Machine-learning estimates, not calculations

D03 LaMg3(111) covered by trigonal ZrTe2(0001)
functional: ML-r2SCAN+rVV10
work of separation: 1.37 J/m²

ε-GaSe(0001) covered by bcc Mo(100)
functional: ML-r2SCAN+rVV10
remark: this method failed a lab check: work of separation
work of separation: 1.6 J/m²

hexagonal NbSe2(0001) covered by hexagonal YCu5(0001)
functional: ML-r2SCAN+rVV10
work of separation: 2.06 J/m²

Sn(100) on MgF2(100) (rutile structure)
functional: ML-r2SCAN+rVV10
remark: this method failed a lab check: a work of adhesion's change between two substrates
work of separation: 0.27 J/m²

tetragonal Ag2BaGeS4(100) covered by tetragonal TlInSe2(100)
functional: ML-r2SCAN+rVV10
work of separation: 0.67 J/m²

R-3c Ga2O3(01-12) on P-3m1 Rb2PtC2(10-10)
functional: ML-r2SCAN+rVV10
work of separation: 0.56 J/m²

cubic NiAl(110) covered by hexagonal Cd(10-10)
functional: ML-r2SCAN+rVV10
work of separation: 1.91 J/m²

SnSe(100) (Pnma) covered by Td-WTe2(001)
functional: ML-r2SCAN+rVV10
remark: this method failed a lab check: work of separation
work of separation: 0.35 J/m²

β-TeO3(01-12) covered by orthorhombic TiSi(110)
functional: ML-r2SCAN+rVV10
remark: this method failed a lab check: work of separation
work of separation: 6.25 J/m²

I4/mcm Ta2Ni(101) on P63/mmc Ti(10-10)
functional: ML-r2SCAN+rVV10
work of separation: 4.73 J/m²

anti-ThCr2Si2-type La2BiO2(101) covered by hexagonal WC(10-11)
functional: ML-r2SCAN+rVV10
work of separation: 1.88 J/m²

rhombohedral CaCN2(01-12) covered by β-Ta2N(0001)
functional: ML-r2SCAN+rVV10
remark: this method failed a lab check: work of separation
work of separation: 1.41 J/m²